Estimates for ideal, clean interfaces

At the estimated r2SCAN+rVV10 level, a Fd-3m YIr2(110)/Pm-3m ThTe(110) junction shows an interface separation energy of 3.76 J/m2.
At the estimated r2SCAN+rVV10 level, the Cr(110)/KBr(110) (rock salt structure) interface (remark: this method failed a lab check: a work of adhesion's change between two substrates) shows a work of interfacial separation per unit area of 0.51 J/m2.
According to estimated r2SCAN+rVV10, a P4/mmm FePd(001)/Im-3m Ra(110) junction has an interface separation energy of 2.24 J/m2.
According to estimated r2SCAN+rVV10, a Fm-3m TaN(100)/I4/mmm BaO2(001) junction (remark: this method failed a lab check: work of separation) has an interface separation energy of 1.83 J/m2.
According to estimated r2SCAN+rVV10, Pm-3m PrCd(110) on P6/mmm TaB2(10-11) has an interface separation energy of 2.43 J/m2.
At the estimated r2SCAN+rVV10 level, Pnma PtGe(001) on Pnma SrSnO3(010) (remark: this method failed a lab check: work of separation) shows an interface separation energy of 1.6 J/m2.
According to estimated r2SCAN+rVV10, the Al3Sc(111)/MgO(110) (rock salt structure) interface (remark: this method failed a lab check: a work of adhesion's change between two substrates) has a work of interfacial separation per unit area of 1.7 J/m2.
At the estimated r2SCAN+rVV10 level, Ni(001) on KMgF3(110) (cubic perovskite structure) (remark: this method failed a lab check: a work of adhesion's change between two substrates) shows a work of interfacial separation per unit area of 0.65 J/m2.